These calculated values have been blurred a little, so none is exact

Compound; System; Method; Result
wurtzite AlN; S_N substitution next to Zr substituting for Al; approximate HSE06; energy released by the reaction S_N(+1) + Zr_Al(+1) → S_N–Zr_Al(+2) -0.58 eV
α-Al2O3; +2 state of interstitial Be; approximate r2SCAN; migration energy (in all three dimensions) 1.94 eV